tarapacaite (K₂CrO₄) / ML-r2SCAN meta-GGA / speed of sound (transverse waves) 2.36 km s⁻¹
Ca₂VCd₃O₇ (#47) / ML-r2SCAN meta-GGA / speed of sound (transverse waves) 3.08 km s⁻¹
Al₃Fe₃W₂O₁₅ (#4) / ML-r2SCAN+U / speed of sound (transverse waves) 4.02 km s⁻¹
Ti2Pd2GaSb (I-42d) / ML-r2SCAN meta-GGA / speed of sound (transverse waves) 2.63 km s⁻¹
Bi₄Y₅ (#139) / ML-r2SCAN meta-GGA / speed of sound (transverse waves) 2.02 km s⁻¹
CaMnMoS₂ (#198) / ML-r2SCAN meta-GGA / speed of sound (transverse waves) 2.31 km s⁻¹
BaNa₂LaTe₄ (#10) / ML-r2SCAN+rVV10 / speed of sound (transverse waves) 1.59 km s⁻¹
AcZrNi₈B₂ (#191) / ML-r2SCAN meta-GGA / speed of sound (transverse waves) 2.95 km s⁻¹
CrSbO₃ (#148) / ML-r2SCAN meta-GGA / speed of sound (transverse waves) 2.57 km s⁻¹
Ti₂TaSb (#40) / ML-r2SCAN+rVV10 / speed of sound (transverse waves) 2.45 km s⁻¹
O₃Cu₃Ga₂ (#47) / ML-r2SCAN meta-GGA / speed of sound (transverse waves) 2.38 km s⁻¹
LaNi₉Ge₂ (#141) / ML-r2SCAN meta-GGA / speed of sound (transverse waves) 2.86 km s⁻¹
Mg3Rh3Ga (Cmmm) / ML-r2SCAN meta-GGA / speed of sound (transverse waves) 2.94 km s⁻¹
Pd₃Si₂Te₂ (#166) / ML-r2SCAN meta-GGA / speed of sound (transverse waves) 1.61 km s⁻¹
YSc2Ag (Cmcm) / ML-r2SCAN meta-GGA / speed of sound (transverse waves) 2.31 km s⁻¹
Mn₃Te₅ (#2) / ML-r2SCAN meta-GGA / speed of sound (transverse waves) 1.66 km s⁻¹